Estimated by a model fitted to DFT

Compound  Theory  Remark  Result
P6/mmm YGa2(10-11) grown on P21/c LaTaO4(100)  ML-estimated r2SCAN+rVV10  this method failed a lab check: work of separation  work per unit area to separate the interface into two free surfaces 1.3 J m⁻²
Fm-3m ThO2(111) grown on Fm-3m BaF2(111)  ML-estimated r2SCAN+rVV10  -  work per unit area to separate the interface into two free surfaces 0.5 J m⁻²
P-421c Pd4Se(001) grown on I4/mmm WSi2(001)  ML-estimated r2SCAN+rVV10  -  work per unit area to separate the interface into two free surfaces 4.5 J m⁻²
P21/m Pt6Si5(001) grown on Pnma Ni2Si(100)  ML-estimated r2SCAN+rVV10  -  work per unit area to separate the interface into two free surfaces 3.4 J m⁻²
Pm-3n V3Si(100) on P4/mmm CoPt(001)  ML-estimated r2SCAN+rVV10  -  work per unit area to separate the interface into two free surfaces 4.7 J m⁻²
Pm-3m PaIr3(110) grown on I4mm BaSrTi2O6(100) [perovskite (110)]  ML-estimated r2SCAN+rVV10  this method failed a lab check: work of separation  work per unit area to separate the interface into two free surfaces 2.1 J m⁻²
Nb(110) on MgB-ended MgB2(10−14) (aluminium diboride structure)  ML-estimated r2SCAN+rVV10  this method has passed no lab check, and failed one on pairs that react  reversible work per unit area to separate the interface into two free surfaces 3.2 J m⁻²
Fm-3m DyH2(111) grown on R-3m Tl2O(0001)  ML-estimated r2SCAN+rVV10  this method failed a lab check: work of separation  work per unit area to separate the interface into two free surfaces 0.8 J m⁻²
Cmc21 Si2N2O(100) on Pnma BaH2(100)  ML-estimated r2SCAN+rVV10  -  work per unit area to separate the interface into two free surfaces 2.7 J m⁻²
P63/mmc Ru(10-11) grown on R-3m PdCoO2(0001)  ML-estimated r2SCAN+rVV10  -  work per unit area to separate the interface into two free surfaces 5.5 J m⁻²
P42/mnm MoO2(001) grown on Pm-3n W(100)  ML-estimated r2SCAN+rVV10  -  work per unit area to separate the interface into two free surfaces 4.5 J m⁻²
Pm-3m SrHg(111) on P6/mmm LaZn5(11-21)  ML-estimated r2SCAN+rVV10  -  work per unit area to separate the interface into two free surfaces 1.6 J m⁻²
Fddd RuGa2(001) on Fd-3m Co3O4(100)  ML-estimated r2SCAN+rVV10  -  work per unit area to separate the interface into two free surfaces 2.8 J m⁻²
Fd-3m YIr2(111) on I4/mmm MoSi2(110)  ML-estimated r2SCAN+rVV10  -  work per unit area to separate the interface into two free surfaces 3.7 J m⁻²
P63/mmc Ho(0001) grown on Pmmn Ag3Sn(001)  ML-estimated r2SCAN+rVV10  -  work per unit area to separate the interface into two free surfaces 2.5 J m⁻²
P63/mmc Re(10-10) grown on Cmcm Pd3Te2(110)  ML-estimated r2SCAN+rVV10  -  work per unit area to separate the interface into two free surfaces 3.2 J m⁻²
R-3 Mo3Te4(01-12) grown on P42/nmc ZrO2(100)  ML-estimated r2SCAN+rVV10  this method failed a lab check: work of separation  work per unit area to separate the interface into two free surfaces 0.5 J m⁻²
Im-3m Ta(100) grown on I4/mcm W5Si3(100)  ML-estimated r2SCAN+rVV10  -  work per unit area to separate the interface into two free surfaces 3.6 J m⁻²
Fm-3m CsF(100) grown on F-43m AlSb(100)  ML-estimated r2SCAN+rVV10  -  work per unit area to separate the interface into two free surfaces 0.8 J m⁻²
Pm-3m LaMg(100) grown on P63/mmc Co(10-10)  ML-estimated r2SCAN+rVV10  -  work per unit area to separate the interface into two free surfaces 3.5 J m⁻²
Im-3m Mo(100) grown on Pnnm CuSe2(101)  ML-estimated r2SCAN+rVV10  -  work per unit area to separate the interface into two free surfaces 4.6 J m⁻²
I4/mmm Sr3Ti2O7(001) grown on P-3m1 ZrSe2(0001)  ML-estimated r2SCAN+rVV10  -  work per unit area to separate the interface into two free surfaces 0.4 J m⁻²
Fm-3m PtSn2(110) grown on P-3m1 Ag2F(10-10)  ML-estimated r2SCAN+rVV10  -  work per unit area to separate the interface into two free surfaces 1.3 J m⁻²
Pm-3m CoAl(110) on I-43d Y2C3(100)  ML-estimated r2SCAN+rVV10  -  work per unit area to separate the interface into two free surfaces 2.3 J m⁻²